Surrogate-model predictions

With ML-predicted r2SCAN+rVV10, we obtain for Pb(111) on Si-ended W5Si3(110) (W5Si3 structure) (remark: this method has passed no lab check, and failed one on pairs that react) a work of separation of 1.15 J/m². With ML-predicted r2SCAN+rVV10, we obtain for a film of Hf₃Ge₂(100) on Zr₃GeO₈(001) (remark: this method failed a lab check: work of separation) a work of separation of 2.92 J/m². With ML-predicted r2SCAN+rVV10, we obtain for a film of ZrW₂(100) on BeTe(100) (remark: this method failed a lab check: work of separation) a work of separation of 3.04 J/m². Calculations on a film of NbIr(110) on Bi₂Se₃O₁₀(100) with ML-predicted r2SCAN+rVV10 (remark: this method failed a lab check: work of separation) yield a work of separation of 3.92 J/m². Calculations on a film of HoHg(100) on SiTe₂(0001) with ML-predicted r2SCAN+rVV10 yield a work of separation of 2.64 J/m². With ML-predicted r2SCAN+rVV10, we obtain for a film of GeAsSe(001) on MgSiN₂(010) a work of separation of 0.52 J/m². Calculations on Fm-3m HgF2(110) on I-42d CuGaSe2(110) with ML-predicted r2SCAN+rVV10 yield a work of separation of 1.46 J/m². Calculations on a film of LaPt₂(100) on Pt₂Si(112) with ML-predicted r2SCAN+rVV10 yield a work of separation of 3.22 J/m². Calculations on a film of V₃Si(100) on Bi₄Ge₃O₁₂(100) with ML-predicted r2SCAN+rVV10 (remark: this method failed a lab check: work of separation) yield a work of separation of 2.58 J/m². Calculations on a film of ScTe(101̄3) on SrIn₂P₂(0001) with ML-predicted r2SCAN+rVV10 (remark: this method failed a lab check: work of separation) yield a work of separation of 1.69 J/m². With ML-predicted r2SCAN+rVV10, we obtain for a film of LaCu₂(0001) on hexagonal BN(0001) (remark: this method failed a lab check: work of separation) a work of separation of 0.46 J/m². Calculations on the Ca(001)/calcite-structured CaCO₃(101̄4) interface with ML-predicted r2SCAN+rVV10 (remark: this method failed a lab check: a work of adhesion's change between two substrates) yield a work of separation of 0.85 J/m². With ML-predicted r2SCAN+rVV10, we obtain for a film of PtGe(011) on BeO(101̄0) (remark: this method failed a lab check: work of separation) a work of separation of 0.58 J/m². With ML-predicted r2SCAN+rVV10, we obtain for a film of ScAuSn(100) on ZrCoBi(110) a work of separation of 1.91 J/m². Calculations on a film of orthorhombic SrZrO₃(101) on Rb₂Se₃(010) with ML-predicted r2SCAN+rVV10 yield a work of separation of 0.82 J/m². With ML-predicted r2SCAN+rVV10, we obtain for a film of PtCoO₂(0001) on Ca₂Sn(100) (remark: this method failed a lab check: work of separation) a work of separation of 4.02 J/m². Calculations on a film of Ho(0001) on YbIn(111) with ML-predicted r2SCAN+rVV10 yield a work of separation of 2.48 J/m². Calculations on Pnnm Ti2Se(010) on R-3m PtTe(0001) with ML-predicted r2SCAN+rVV10 yield a work of separation of 1.65 J/m². With ML-predicted r2SCAN+rVV10, we obtain for a film of MoSi₂(001) on ZrCoBi(110) (remark: this method failed a lab check: work of separation) a work of separation of 2.68 J/m². Calculations on a film of V(110) on SrGa₄(112) with ML-predicted r2SCAN+rVV10 yield a work of separation of 2.88 J/m². With ML-predicted r2SCAN+rVV10, we obtain for Pm-3m Ba3SnO(111) on P63/mmc Nb4AlC3(0001) a work of separation of 2.09 J/m². With ML-predicted r2SCAN+rVV10, we obtain for a film of Sc₃InN(100) on CsPbCl₃(100) (remark: this method failed a lab check: work of separation) a work of separation of 1.4 J/m². Calculations on a film of YbSi₂(112̄1) on ZrS(001) with ML-predicted r2SCAN+rVV10 yield a work of separation of 0.97 J/m². Calculations on a film of HgIn(011̄2) on CuAl(112̄) with ML-predicted r2SCAN+rVV10 yield a work of separation of 1.77 J/m².